{"formula": "ZrO₂–HfO₂–Nb₂O₅ glass (67.4 mol% ZrO₂, 25.7 mol% HfO₂, 7 mol% Nb₂O₅)", "xc": "ML-r2SCAN+rVV10", "remark": "a learned potential made the glass", "formation energy [eV/atom]": -3.56}